Surrogate-model predictions

compound	symmetry	case	theory	remark	result
4H-SiC	P63mc	P occupying one C site and interstitial Fe on neighbouring sites	estimated HSE06	-	binding energy (positive if they attract) (P_C(+1) + Fe_i(0) → P_C–Fe_i(+1)) 0.13 eV
InGaZnO4	P2/m	lithium at a zinc site paired with a titanium atom occupying an indium site, an ordered alloy	ML-HSE06	-	binding energy associated with Li_Zn(-1) + Ti_In(+1) → Li_Zn–Ti_In(0) 0.41 eV
hexagonal La2O3	-	first-neighbour pair formed by an extra Ni atom between lattice sites and a single O vacancy	ML-predicted HSE06	shallow levels aren't counted	+4/+3 level, VBM-referenced 1.91 eV
SrTiO3	I4/mcm	Ta in interstitial configuration [+3], tetragonal	ML-r2SCAN	-	migration energy 2.5 eV